ML-r2SCAN with hybrid band edges gives the Si–a-Si2Sc2S7 interface (remark: a learned potential made the glass; this method failed a lab check) a conduction band offset ΔE_c (positive if lower in the semiconductor) of 1.40 eV. ML-r2SCAN with hybrid band edges gives amorphous Ta0.8Y0.2O2.3 on GaN (remark: a learned potential made the glass; this method failed a lab check) a conduction band offset ΔE_c (positive if lower in the semiconductor) of 1.41 eV. ML-r2SCAN with hybrid band edges predicts that the monolayer MoS2–a-Ta0.9B0.1O2.4 interface (remark: a learned potential made the glass; this method failed a lab check) has a conduction band offset ΔE_c (positive if lower in the semiconductor) of 1.10 eV. ML-r2SCAN with hybrid band edges gives amorphous Hf0.6B0.4O1.54N0.17 on GaAs (remark: a learned potential made the glass; this method failed a lab check) a conduction band offset ΔE_c (positive if lower in the semiconductor) of 2.29 eV. ML-r2SCAN with hybrid band edges gives the Ga2AsP–a-Mg0.6Zr0.4O1.4 interface (remark: a learned potential made the glass; this method failed a lab check) a conduction band offset ΔE_c (positive if lower in the semiconductor) of 1.49 eV. ML-r2SCAN with hybrid band edges predicts that the GaN–a-Ti0.8Hf0.2O1.45N0.36 interface (remark: a learned potential made the glass; this method failed a lab check) has a conduction band offset ΔE_c (positive if lower in the semiconductor) of 0.32 eV. ML-r2SCAN with hybrid band edges gives the Ge–a-ZrO1.45P0.36 interface (remark: a learned potential made the glass; this method failed a lab check) a conduction band offset ΔE_c (positive if lower in the semiconductor) of 1.65 eV. ML-r2SCAN with hybrid band edges predicts that the Si–a-Ti0.7Si0.3O2 interface (remark: a learned potential made the glass; this method failed a lab check) has a conduction band offset ΔE_c (positive if lower in the semiconductor) of 0.53 eV. ML-r2SCAN with hybrid band edges predicts that the 4H-SiC–a-InYO3 interface (remark: a learned potential made the glass; this method failed a lab check) has a conduction band offset ΔE_c (positive if lower in the semiconductor) of -1.50 eV. ML-r2SCAN with hybrid band edges gives the GaN–a-In0.7Si0.3O0.37N0.86 interface (remark: a learned potential made the glass; this method failed a lab check) a conduction band offset ΔE_c (positive if lower in the semiconductor) of -0.85 eV. ML-r2SCAN with hybrid band edges predicts that the GaN–a-Be0.8Ge0.2O1.2 interface (remark: a learned potential made the glass; this method failed a lab check) has a conduction band offset ΔE_c (positive if lower in the semiconductor) of 2.24 eV. ML-r2SCAN with hybrid band edges gives amorphous Ga0.8Si0.2N1.07 on monolayer MoSe2 (remark: a learned potential made the glass; this method failed a lab check) a conduction band offset ΔE_c (positive if lower in the semiconductor) of 0.38 eV.